compound; space group; method; optical birefringence (λ → ∞)
CuYSnS3; P21/m; ML-r²SCAN shifted to the HSE06 gap; 0.108
orthorhombic Ag2MgGeS4; Pmn21; ML-r²SCAN shifted to the HSE06 gap + SOC; 0.076
AgSbF6; P-31c; ML-r²SCAN shifted to the HSE06 gap; 0.0096
tetragonal Ca2Cd3Se5; I-4m2; ML-r²SCAN+rVV10 shifted to the HSE06 gap; 0.0183
AcBiCd2O6; R3; ML-r²SCAN shifted to the HSE06 gap; 0.031
monoclinic CeAg3Cl7; Cm; ML-r²SCAN shifted to the HSE06 gap + SOC; 0.213
monoclinic Ag2InGaS2Se2; C2; ML-r²SCAN+rVV10 shifted to the HSE06 gap; 0.050
tetragonal tellurium(IV) fluoride; P41; ML-r²SCAN+rVV10 shifted to the HSE06 gap; 0.063
monoclinic Ag(XeF2)3(AsF6); P21; ML-r²SCAN+rVV10 shifted to the HSE06 gap; 0.241
trigonal Cs3Cd2MnF9; P-3m1; ML-r²SCAN+U shifted to the HSE06 gap; 0.0015
orthorhombic Ca4GaON3; Pbca; ML-r²SCAN shifted to the HSE06 gap; 0.047
triclinic Zr11IrO24; P1; ML-r²SCAN+U shifted to the HSE06 gap; 0.086
orthorhombic CrTaO2Br2; Pmm2; ML-r²SCAN+U+rVV10 shifted to the HSE06 gap; 0.33
CeZrS4; C2/m; ML-r²SCAN+rVV10 shifted to the HSE06 gap; 0.41
monoclinic CaCr2F6; Pc; ML-r²SCAN+U shifted to the HSE06 gap; 0.0227
tetragonal Cu2TlO4; I41/a; ML-r²SCAN shifted to the HSE06 gap; 0.39